Si0.40625Ge0.53125Sn0.0625/Zn0.875Mg0.125S0.125Se0.875 heterostructure on a (001) Ge0.875Sn0.125 substrate; ML-HSE06 with spin–orbit coupling (remark: this method failed a lab check); conduction band discontinuity ΔEc (positive if higher in the second layer): 0.21 eV
amorphous Ge48As32S20; ML-r²SCAN with HSE06's shift (remark: a learned potential made the glass; this method failed a lab check); predicted Tauc gap energy ET: 0.52 eV
Al1 P1 Te1 Zn1 [R3m], Al-on-Zn antisite defect (AlZn), under the most favorable growth conditions for the defect; ML-r²SCAN with HSE06 band edges (remark: further charges may be stable); formation energy for EF in the middle of the band gap: 0.27 eV
interface between a-Y0.9La0.1O1.5 and InGaAs2; ML-r²SCAN with hybrid band edges, after melting in r²SCAN (remark: this method failed a lab check); conduction band discontinuity ΔEc (positive if higher in the insulator): 2.54 eV